At the ML-r²SCAN level, a-SiO<sub>2</sub>/(Eu,Mg)O<sub>x</sub>/a-HfO<sub>2</sub> (Eu:Mg = 50:50 in the interlayer) (remark: a learned potential made the glass; this method failed a lab check; the HfO2 is largely crystalline) shows a threshold-voltage change (ΔV<sub>TH</sub>) of -0.396 V.